Predictions of a model fitted to DFT for possibly hypothetical materials (not first-principles results):

## amorphous 67TiO2-22ZrO2-4.7Al2O3-6.3SiO2 (mol%)
ML-r2SCAN+rVV10 results
remark: a learned potential made the glass
formation energy: -3.35 eV atom⁻¹

## amorphous SiO2/HfO2 gate stack with 50% Ga–50% U oxide dipole layer
ML-DFT-r2SCAN results
remark: a learned potential made the glass; this method failed a lab check; the HfO2 is largely crystalline
threshold voltage shift: -0.028 V

## TiAl3(001) [I4/mmm]/Ga2S3(010) [Cc] interface
ML-r2SCAN+rVV10 results
remark: this method failed a lab check
interfacial work of separation: 1.79 J m-2

## Cr(110) coating on MoB2(01−12)
ML-r2SCAN+rVV10 results
remark: this method failed a lab check
interfacial work of separation: 4.06 J m-2